YMoO4 in Pmm2
functional: ML-r2SCAN+U
remark: without LO-TO splitting
highest zone-center phonon: 814 cm-1

WBa₃S₆ in C2/m
functional: ML-r2SCAN meta-GGA
remark: without LO-TO splitting
highest zone-center phonon: 419 cm-1

Fe₈LiO₁₂ in P1
functional: ML-r2SCAN+U
remark: without LO-TO splitting
highest zone-center phonon: 668 cm-1

KAsBrF₃ in P1̄
functional: ML-r2SCAN meta-GGA
remark: without LO-TO splitting
highest zone-center phonon: 604 cm-1

Mg₆Fe₆Ta in P6/mmm
functional: ML-r2SCAN meta-GGA
remark: without LO-TO splitting
highest zone-center phonon: 357 cm-1

Cr₂Nb₃Se₁₃S₂ in C2/m
functional: ML-r2SCAN+U
remark: without LO-TO splitting
highest zone-center phonon: 397 cm-1

Bi₂LaO₄Br in P4/mmm
functional: ML-r2SCAN meta-GGA
remark: without LO-TO splitting
highest zone-center phonon: 513 cm-1

Nb₇TaLiNa₇O₂₄ in Amm2
functional: ML-r2SCAN meta-GGA
remark: without LO-TO splitting
highest zone-center phonon: 932 cm-1

VBiSr₃O₈ in Cm
functional: ML-r2SCAN meta-GGA
remark: without LO-TO splitting
highest zone-center phonon: 846 cm-1

BiN2F3 in P21/m
functional: ML-r2SCAN meta-GGA
remark: without LO-TO splitting
highest zone-center phonon: 2608 cm-1

Ta₃Nd₃Ca₆SrO₂₀ in Pc
functional: ML-r2SCAN meta-GGA
remark: without LO-TO splitting
highest zone-center phonon: 809 cm-1

Sr₂BiTe₃ in P3̄m1
functional: ML-r2SCAN+rVV10
remark: without LO-TO splitting
highest zone-center phonon: 153 cm-1

CuLaTe2 in I-42d
functional: ML-HSE06+D3
remark: without LO-TO splitting
highest zone-center phonon: 160 cm-1

Co₂Si₃ in Pbcn
functional: ML-r2SCAN meta-GGA
remark: without LO-TO splitting
highest zone-center phonon: 485 cm-1

Cu₃Al₂Se₆O₁₈ in P2₁/c
functional: ML-r2SCANh
remark: without LO-TO splitting
highest zone-center phonon: 919 cm-1

Nb₃ZnSe₆ in R3m
functional: ML-r2SCAN meta-GGA
remark: without LO-TO splitting
highest zone-center phonon: 299 cm-1

AgY₃GeTe₇ in I2₁3
functional: ML-r2SCAN+rVV10
remark: without LO-TO splitting
highest zone-center phonon: 216 cm-1

(NO)(AsF₆) (nitrosonium hexafluoroarsenate) in I2₁3
functional: ML-r2SCAN meta-GGA
remark: without LO-TO splitting
highest zone-center phonon: 1669 cm-1

In2Cu6TeW2Se11 in P-1
functional: ML-r2SCAN meta-GGA
remark: without LO-TO splitting
highest zone-center phonon: 282 cm-1

MoInO₄ in P2/c
functional: ML-r2SCAN meta-GGA
remark: without LO-TO splitting
highest zone-center phonon: 802 cm-1

Ga₂₀Si₂Ge₃Sb₁₀Te₅ in P3
functional: ML-r2SCAN+rVV10
remark: without LO-TO splitting
highest zone-center phonon: 378 cm-1

GaMn₂O₄ in Imma
functional: ML-r2SCAN+U+rVV10
remark: without LO-TO splitting
highest zone-center phonon: 655 cm-1

Sn₂PuF₈ in C2/m
functional: ML-r2SCAN meta-GGA
remark: without LO-TO splitting
highest zone-center phonon: 500 cm-1

TiGa₁₀Ba₃O₂₀ in C2/m
functional: ML-r2SCAN meta-GGA
remark: without LO-TO splitting
highest zone-center phonon: 831 cm-1